| crystal | space group | system | theory | percentage of the inverse lifetime of heat-carrying phonons due to four-phonon collisions |
|---|---|---|---|---|
| CsNaSr2V2O10 | P312, No. 149 | T/K = 300 | ML-r²SCAN+U | 28.6 |
| La2YRuO6 | P21/c | at 300 K | ML-r²SCAN | 6.1 |
| SrErAgSe2O | P-1 | at 300 K | ML-r²SCAN+rVV10 | 15.2 |
| CuMgSi2O6 | C2/c, No. 15 | T/K = 300 | ML-r²SCAN | 9.2 |
| Cr3HgF16 | P42/mnm | at 300 K | ML-r²SCAN+U | 22.9 |
| Y2RhNbO7 | Pnma, No. 62 | T/K = 300 | ML-r²SCAN | 10.1 |
| RbAuTe | Cmcm, No. 63 | T/K = 300 | ML-r²SCAN+rVV10 | 23.9 |
| HgIn2Te4 | I-4, No. 82 | T/K = 300 | ML-r²SCAN+rVV10 | 16.0 |